At the ML-r2SCAN+rVV10 level, As/Sb site exchange in ordered InSb0.5As0.5 (space group P-4m2) (charge: 0) shows a defect formation energy E_form of a closely spaced antisite pair of -0.14 eV.

According to ML-DFT-r2SCAN, Nb/Zr site exchange in Nb2ZrBaO8 (space group P-3m1) (charge: 0) has a defect formation energy E_form of a closely spaced antisite pair of 1.64 eV.

According to ML-DFT-r2SCAN, Ag/Sb site exchange in Ag2BaSb2 (space group P63mc) (charge: 0) has a defect formation energy E_form of a closely spaced antisite pair of 1.29 eV.

According to ML-DFT-r2SCAN, B/Mn site exchange in Nb8MnB4C4 (space group Pmmn) (charge: 0) has a defect formation energy E_form of a closely spaced antisite pair of 4.56 eV.

According to ML-DFT-r2SCAN, Al/Cd site exchange in Al4CdSb4Se (space group R3m) (charge: 0) has a defect formation energy E_form of a closely spaced antisite pair of 0.47 eV.

At the ML-DFT-r2SCAN level, Be and Mo on each other's sites in BeMoN2 (space group P63/mmc) (charge: 0) shows a defect formation energy E_form of a closely spaced antisite pair of 5.36 eV.

At the ML-DFT-r2SCAN level, Au/Al site exchange in Al16Au (space group Cmcm) (charge: 0) shows a defect formation energy E_form of a closely spaced antisite pair of 0.07 eV.

According to ML-DFT-r2SCAN, Au/Sn site exchange in Au3Sn6PrCa6 (space group P-3m1) (charge: 0) has a defect formation energy E_form of a closely spaced antisite pair of 0.60 eV.

At the ML-DFT-r2SCAN level, Fe/Mg site exchange in Hg3Ag2FeMgF13 (space group P1) (charge: 0) shows a defect formation energy E_form of a closely spaced antisite pair of 0.31 eV.

At the ML-DFT-r2SCAN level, Sc/As site exchange in Y4ScAs (space group F-43m) (charge: 0) shows a defect formation energy E_form of a closely spaced antisite pair of 1.45 eV.

At the ML-r2SCAN+rVV10 level, P/Cd site exchange in Cd4P3 (space group R-3m) (charge: 0) shows a defect formation energy E_form of a closely spaced antisite pair of 1.86 eV.

At the ML-DFT-r2SCAN level, Si and Mn on each other's sites in Mn2CoSi4 (space group Im-3) (charge: 0) shows a defect formation energy E_form of a closely spaced antisite pair of 2.53 eV.

At the ML-DFT-r2SCAN level, Sr and Ga on each other's sites in SrScGa2 (space group P4/mmm) (charge: 0) shows a defect formation energy E_form of a closely spaced antisite pair of 2.43 eV.

According to ML-DFT-r2SCAN, Se/Cu site exchange in CuAgSe2 (space group P21/c) (charge: 0) has a defect formation energy E_form of a closely spaced antisite pair of 1.68 eV.

According to ML-DFT-r2SCAN, Mg/Ni site exchange in NiMgGe (space group P4/nmm) (charge: 0) has a defect formation energy E_form of a closely spaced antisite pair of 1.50 eV.

According to ML-DFT-r2SCAN, Tl and S on each other's sites in TlSO4F (space group P21/c) (charge: 0) has a defect formation energy E_form of a closely spaced antisite pair of 4.51 eV.